Estimates, from a fitted model

# ML-estimated polycrystalline Young's modulus [GPa]; ML-estimated Debye temperature Θ_D [K]; ML-estimated thermal conductivity k [W/m·K]; ML-estimated atomic volume [Å³/atom]; ML-estimated bulk modulus B [gigapascals]
Hf0.58Zr0.42B2 | 536 782 110 9.97 247
Fe$_{3.4}$Ge$_{0.6}$N$_{0.86}$ | 193 404 6.7 10.93 171
GaCu | 132 344 69 14.09 106
Ta1.4Mn1.6 | 267 366 18 14.15 196
TbBrO | 70 239 3.1 20.0 47.8
PrV$_{5}$Te$_{14}$ | 50 183 1.2 26.3 41.6
Mg$_{0.9}$Pb$_{0.1}$ | 48.7 291 29 23.6 36.0
Si$_{0.98}$Sn$_{0.02}$ (Fd$\bar{3}$m) | 147 597 52 20.5 93
MnNb2C | 259 458 21 13.48 202
Mn$_{3}$As$_{6}$Pt$_{20}$ | 163 223 7.7 15.50 202
Hf6LiAsC4 (P63/mmc) | 281 429 21 14.35 174
Sr3Fe(CN)3 | 69 321 2.5 17.48 62
TiB$_{0.64}$Ir$_{0.36}$ | 373 570 26 12.04 239
Pt$_{0.75}$Rh$_{0.25}$ | 216 277 60 14.68 265
NiB$_{2}$ | 294 743 50 7.75 241
Pr$_{2}$Mg$_{0.25}$Sc$_{0.75}$Ni$_{2}$ | 52 200 6.1 22.2 58
F$_{0.03}$Ta$_{0.97}$C$_{0.99}$ | 495 585 49 10.96 343
Ru0.9Ir0.1 | 491 516 80 13.66 321
Mn$_{0.33}$Al$_{0.45}$Cu$_{0.088}$Ni$_{0.132}$ | 178 480 15 13.60 106
ScAlC | 214 660 35 13.80 121
RhCr$_{2}$ (Fd$\bar{3}$m) | 243 442 16 12.83 209
Rh$_{0.0325}$Ti$_{0.6175}$Ta$_{0.11}$V$_{0.24}$C | 457 791 17 10.19 258
Ti0.4V0.6C | 482 904 28 9.66 262
La$_{7}$Pt$_{3}$Se$_{13}$Br | 77 222 0.8 25.3 69
Hf$_{0.95}$Zr$_{0.05}$ | 139 240 23 22.4 109
Mn3GeN0.675Pd0.075 (I4/mcm) | 175 397 4.2 12.33 117
ScTa$_{0.2}$Nb$_{4.8}$C$_{6}$ | 475 761 29 11.26 273
Cr$_{2}$MnSn$_{2}$O$_{7}$ | 155 438 2.7 12.03 128
Nd2Ti2S7 | 94 327 0.8 20.5 80
SrGa$_{6}$Ni$_{12}$ | 172 367 17 13.11 145
TiNbCSe | 256 510 20 13.96 183